Formula  Space group  Functional  Result
TiRh8Sn2  No. 71  ML-r2SCAN  electronic DOS g(EF) 0.64 per eV per atom
RhPt3Co4  P4/mmm  ML-r2SCAN  reflectivity (550 nm) 65.8 %
NbTe2Cl2  P-1  ML-r2SCAN+rVV10  stiffness coefficient c66 22.0 GPa
Cs2Cr2Sb3AsS14  No. 5  ML-r2SCAN  cV(298 K) 0.396 kJ/(kg K)